GaGe₂Li₃ (space group Cmcm, No. 63) was studied in ML-r2SCAN, quasi-harmonic to first order, where its mean linear thermal expansion at 300 K by r2SCAN equals 26.4 10⁻⁶/K.
amorphous As30Sb22Al12Se36 was studied in ML-r2SCAN+rVV10 (remark: a learned potential made the glass), where its density equals 4.87 g/cm³.
Within ML-r2SCAN+rVV10, gallium lutetium hafnium oxide glass (Ga₀.₆₆Lu₀.₂₆Hf₀.₀₈O₁.₅₄) (remark: a learned potential made the glass) is found to have a Young's modulus of 113 GPa.
Within ML-HSE06 with spin–orbit coupling, the AlGaP (18.75% Al)/InAlAs (87.5% In) heterojunction grown on Si₀.₅₉₃₇₅Ge₀.₄₀₆₂₅(001) (remark: this method failed a lab check) is found to have a hole barrier from the first layer into the second of -0.77 eV.
Within ML-r2SCAN+rVV10, amorphous Ta58Ba17Fe15Ti10 oxide (remark: a learned potential made the glass) is found to have a formation energy of -3.06 eV/atom.
Al0.6875Ga0.3125As0.1875Sb0.8125/InP on InP(001) was studied in ML-HSE06 with spin–orbit coupling (remark: this method failed a lab check), where its hole barrier from the first layer into the second equals 0.89 eV.
Within ML-HSE06, a vacant Nd site (Va_Nd) in C₈H₇NdO₉ (space group P1̄, No. 2) (remark: further charges may be stable; 4f levels left out) is found to have a transition level above valence band (0/-1) of 1.63 eV.
Within an ML model of the study of adsorption in HSE06 (starting from r2SCAN's structures), the (001) surface of CuScSi (space group Pnma, No. 62) is found to have an adsorption energy of OH by HSE06 of -1.93 eV.